Compound & Symmetry & System & Theory & Remark & Result \\
\hline
AgCaTe$_{3}$Y & Cmcm, #63 & (131) facet, from the bulk band edges & ML-HSE06 & - & IP 4.86 eV \\
LuSbTe$_{4}$ & P2$_{1}$/c, #14 & (110) facet, from the bulk band edges & ML-r²SCAN+rVV10 & - & IP 5.21 eV \\
Ba$_{8}$IrPt$_{2}$ & C2/m, #12 & neutral Ba-site vacancy, Ba-rich & ML-r²SCAN & - & defect formation energy 1.40 eV \\
Ga$_{3}$S$_{6}$Sc & R$\bar{3}$m, #166 & (10$\bar{1}$7) facet, from the bulk band edges & ML-r²SCAN+rVV10 & - & IP 6.34 eV \\
PdAs$_{2}$ deposited on InAlAs$_{2}$(001) & - & - & ML-r²SCAN & - & interfacial energy 0.91 J/m^2 \\
AgInMg$_{2}$Se$_{4}$ & Cm, #8 & Pd incorporated on the Mg sublattice, in the growth that favours it most & ML-r²SCAN+rVV10 with HSE06 band edges & further charges may be stable & ΔH$_{f}$ (E$_{F}$ = E$_{VBM}$ + E$_{g}$/2) 1.29 eV \\
LaRh$_{3}$Sn$_{2}$ & P6mm, #183 & - & ML-r²SCAN & - & plasma frequency ω$_{p}$ 4.42 eV \\
At$_{6}$Na$_{2}$PbTl & P1, #1 & - & ML-r²SCAN+U+rVV10 & - & formation energy per atom -0.70 eV/atom \\